Approximate values from a learned model for possibly hypothetical materials (not calculations).

formula & space group & system & theory & remark & result \\
\hline
Nb$_{3}$Ge on a CdTe(001) substrate & - & - & ML-r2SCAN & - & interface energy 0.71 J/m² \\
amorphous Ge31S10Te36Se23 & - & - & ML-r2SCAN+rVV10 & a learned potential made the glass & density 4.69 g/cm³ \\
V$_{3}$Si on a β-Ga$_{2}$O$_{3}$(100) substrate & - & - & ML-r2SCAN & - & interface energy -0.08 J/m² \\
Sc$_{3}$ReN$_{4}$ & Pm-3m & - & ML-r2SCAN & - & formation energy -1.55 eV per atom \\
Ho(SH)$_{3}$ & P6$_{3}$/m & (10-10) face, from the bulk band edges & ML-r2SCAN & 4f levels left out & ionization potential 5.67 eV \\
VSi$_{2}$ on a β-Ga$_{2}$O$_{3}$(100) substrate & - & - & ML-r2SCAN with HSE06 band edges & this method failed a lab check & electron barrier 0.30 eV \\
Cu$_{6}$Ni$_{2}$PdO$_{9}$ & P4$_{2}$/mmc & - & ML-HSE06 & - & estimated band gap 2.14 eV \\
Na$_{3}$HfZr$_{12}$ & Fmm2 & - & ML-r2SCAN & - & plasma frequency 2.16 eV \\
AgCd$_{2}$GaS$_{4}$(010)/KMnF$_{3}$(100) interface & - & - & ML-r2SCAN+rVV10 with HSE06 band edges & - & valence offset (film less substrate) 0.27 eV \\
CsBa$_{2}$Si$_{3}$ & I4/mcm & - & ML-r2SCAN & - & bulk modulus 26.2 GPa \\
Zn$_{2}$P$_{2}$S$_{7}$ & C2 & - & ML-r2SCAN+rVV10, quasi-harmonic to first order & - & mean linear thermal expansion at 300 K by r2SCAN 10.1 10⁻⁶/K \\
Pmmn CuTe(001) on F-43m HfPdSn(100) & - & - & ML-r2SCAN+rVV10 with HSE06 band edges & this method failed a lab check & electron barrier 0.23 eV \\
In$_{0.1875}$Ga$_{0.8125}$As$_{0.6875}$Sb$_{0.3125}$/In$_{0.6875}$Al$_{0.3125}$P$_{0.1875}$Sb$_{0.8125}$ heterojunction grown on In$_{0.75}$Al$_{0.25}$Sb(110) & - & - & ML-HSE06 + spin-orbit coupling & this method failed a lab check & electron barrier from the first layer into the second 0.94 eV \\
Ga$_{0.625}$In$_{0.375}$As/In$_{0.4375}$Al$_{0.5625}$As$_{0.5}$P$_{0.5}$ heterojunction grown on AlP(001) & - & - & ML-HSE06 + spin-orbit coupling & this method failed a lab check & electron barrier from the first layer into the second 0.10 eV \\
glassy Y$_{0.44}$La$_{0.32}$Si$_{0.24}$O$_{1.62}$ & - & - & an ML model of a learned potential & - & density 5.01 g/cm³ \\
Pb$_{4}$SiS$_{6}$ & Cc & Si vacancy, at the allowed chemical potentials that minimize its formation energy & ML-r2SCAN+rVV10 with HSE06 band edges & further charges may be stable & formation energy with Fermi level in mid gap 0.88 eV \\
CaTi$_{0.25}$Sn$_{0.75}$O$_{3}$/SrZrO$_{3}$ heterojunction grown on YInO$_{3}$(001) & - & - & an ML model of a dielectric-dependent hybrid + spin-orbit coupling & this method failed a lab check & hole barrier from the first layer into the second 0.03 eV \\
C2H8N4O4S2 & P-1 & - & ML-r2SCAN, quasi-harmonic to first order & - & mean linear thermal expansion at 300 K by r2SCAN 23.9 10⁻⁶/K \\
SrHf0.75Ti0.25O3/Ba0.5Ca0.5SnO3 on SrHf0.75Ti0.25O3(001) & - & - & an ML model of a dielectric-dependent hybrid + spin-orbit coupling & this method failed a lab check & electron barrier from the first layer into the second -1.27 eV \\
amorphous Si10S90 & - & - & ML-r2SCAN+rVV10 & a learned potential made the glass & density 2.05 g/cm³ \\
Sr$_{2}$ZnS$_{3}$ & Cc & S vacancy & ML-DD-RSH-CAM & further charges may be stable & transition level above valence band (0/-1) 3.86 eV \\
CuS$_{2}$ & Pnma & (011) face & ML-r2SCAN+rVV10 & - & surface energy 0.44 J/m² \\
Er$_{6}$Lu$_{2}$MgBe$_{3}$Si$_{9}$Pd$_{3}$ & R-3m & (11-20) face & ML-r2SCAN & - & adsorption energy of H by r2SCAN -0.85 eV \\
Pt$_{2}$Te$_{2}$SeS$_{7}$ & P1 & - & ML-r2SCAN & - & shear modulus 12.6 GPa \\